Machine-learning estimates, not calculations

## cubic LaCd(110)/TaN(10-10) [P-6m2] junction
estimated r2SCAN+rVV10 results
work per unit area to separate the interface into two free surfaces: 2.26 J m-2

## Sc(0001) on TaB(101) (CrB structure)
estimated r2SCAN+rVV10 results
remark: this method has passed no lab check, and failed one on pairs that react
reversible work per unit area to separate the interface into two free surfaces: 3.69 J m-2

## CsCl-type LiTl(100)/hexagonal Zr(10-11) junction
estimated r2SCAN+rVV10 results
work per unit area to separate the interface into two free surfaces: 2.23 J m-2

## Pm-3m HoRh(111) on P-6m2 LiPd(0001)
estimated r2SCAN+rVV10 results
work per unit area to separate the interface into two free surfaces: 2.89 J m-2